Neural-network predictions for materials that may not exist.

1. hexagonal silicon sesquitelluride (space group #178), temperature: 300: ML-DFT-r2SCAN isotopically pure average lattice thermal conductivity at 300 K (r2SCAN, BTE) 0.66 W m-1 K-1
2. Ba2LaTaO6 (space group P21/c), Ca on La's site: ML-r2SCAN with HSE06 band edges (remark: further charges may be stable) acceptor level (0/−) above E_v 0.89 eV